Ge2 Nd2 Ni1 O8 (Cm) by ML-r2SCAN → me* 1.09 m_e
Ag (silver) (P63/mmc), single aluminum impurity atom by ML-r2SCAN → E_sol relative to the pure solute element -0.16 eV
Ge10 La9 Pd5 Sr6 (C2/m) by ML-r2SCAN, quasi-harmonic to first order → mean linear thermal expansion coefficient at 300 K from r2SCAN 12.3 ×10⁻⁶ K⁻¹
junction between β-Ga0.75Al1.25O3 and β-Al0.75In0.5Ga0.75O3, strained to β-Ga2O3 (001) by an ML model of a dielectric-dependent hybrid + spin-orbit coupling (remark: this method failed a lab check) → conduction-band offset (β-Al0.75In0.5Ga0.75O3 minus β-Al1.25Ga0.75O3) -1.04 eV
As1 S3 Sc1(0001) (R3m) by ML-r2SCAN+rVV10 → specific surface energy 0.16 J/m^2
Pb3 Se4 Sn1 (P-3m1) by ML-r2SCAN+rVV10 → modulus of elasticity in shear 27.1 GPa
HgZnTeS (P21/c), interstitial H by ML-HSE06 (remark: further charges may be stable) → (+1/0) charge transition level above the VBM 1.18 eV
Li2O(111)–Cu(111) interface by ML-r2SCAN+rVV10 with HSE06 band edges → φBn 5.14 eV
ordered Cs2AgAs0.5P0.5 (Amm2) by ML-r2SCAN+rVV10 → effective mass of holes 2.18 m_e
Rb1 S1 Se1 Y1 (P63mc) by ML-r2SCAN+rVV10 → modulus of elasticity in shear 27.5 GPa
Ge1 Nb1 Ni3(001) (Pnma) by ML-RPBE → ΔE_ads(CO) at the RPBE level -1.59 eV
Bi7 Zr3 (Immm) by ML-r2SCAN+rVV10 → estimated E_gap 0.00 eV
Ir3 Y5 (P4/mmm) by ML-r2SCAN → K0 87 GPa
YMgON glass (23.8 at.% Y, 22.8 at.% Mg, 43.3 at.% O and 10.1 at.% N) by ML-r2SCAN (remark: a learned potential made the glass) → estimated energy gap including band tails 2.64 eV
Zr9Te10Mo6Pb (Imma), (001) surface by an ML model of the study of adsorption in HSE06 (starting from r2SCAN's structures) → H adsorption energy (HSE06) -0.18 eV
O7 Pd2 Sm2 (Fd-3m), temperature: 300 by ML-r2SCAN → lattice contribution to the thermal conductivity at 300 K (directional average, single isotope per element, r2SCAN + BTE) 11.9 W/m·K
In0.6875Al0.3125As0.625P0.375/Al0.625Ga0.375As0.6875Sb0.3125 on InP(001) by ML-HSE06 + spin-orbit coupling (remark: this method failed a lab check) → valence-band offset (In0.6875Al0.3125As0.625P0.375 minus Al0.625Ga0.375As0.6875Sb0.3125) -0.35 eV
Pnma LaGaO3(100) on P-1 Te3SeO8(001) by ML-r2SCAN+rVV10 with HSE06 band edges → valence-band offset (LaGaO3 minus Te3SeO8) -0.42 eV
β-Ga2O3(001)/ScSe interface by ML-r2SCAN with HSE06 band edges (remark: this method failed a lab check) → φBn -0.06 eV
glassy (ZnO)$_{0.78}$(In$_2$O$_3$)$_{0.183}$(Al$_2$O$_3$)$_{0.037}$ by ML-r2SCAN (remark: a learned potential made the glass) → static dielectric constant 13.4
Cd1 Mg5 O6 (C2/m), Al replacing Mg (AlMg) by ML-DD-RSH-CAM (remark: further charges may be stable) → (+1/0) charge transition level above the VBM 6.32 eV
Ag1 As8 F48 O16 P7 (Cmmm) by ML-r2SCAN → optical dielectric constant calculated with r2SCAN 2.03
Hf1 Mo8(101) (I4/mmm) by ML-r2SCAN → work function 3.92 eV
monolayer MoSi2N4 on As(0001) by ML-r2SCAN+rVV10 with HSE06 band edges (remark: this method failed a lab check) → φBn 0.87 eV